## PNF2 in Cmc2_1, Ti interstitial defect, in the growth that favours it most
ML-r2SCAN+rVV10 with HSE06 band edges results
remark: further charges may be stable
formation energy with Fermi level at valence band top (charge 0): 5.1 eV

## YB3O6 in Ibam, Zr on Y's site, in the growth that favours it most
ML-r2SCAN with HSE06 band edges results
remark: further charges may be stable
formation energy with Fermi level at valence band top (charge 0): 1.9 eV

## InGeS in P6_3/mmc, In-on-Ge antisite, in the growth that favours it most
ML-r2SCAN+rVV10 with HSE06 band edges results
remark: further charges may be stable
formation energy with Fermi level at valence band top (charge 0): 1.1 eV

## Li3LuF6 in Pna2_1, missing F atom, in the growth that favours it most
ML-r2SCAN with HSE06 band edges results
remark: further charges may be stable
formation energy with Fermi level at valence band top (charge 0): 1.5 eV